Estimated by a model fitted to DFT

Ag on Si's site next to interstitial Cl in diamond cubic Si (Fd-3m) was studied in ML-estimated hybrid DFT (HSE06), where its pair binding energy ((Ag_Si–Clᵢ)⁰ from Ag_Si⁻¹ + Clᵢ⁺¹, isolated defects minus complex) equals 1.28 eV.
Within ML-estimated hybrid DFT (HSE06), the lithium-boron pair (LiSi–BC) in 3C-silicon carbide (F4̄3m, #216) is found to have a pair binding energy (Fermi level at the conduction band minimum, isolated defects minus complex) of -0.46 eV.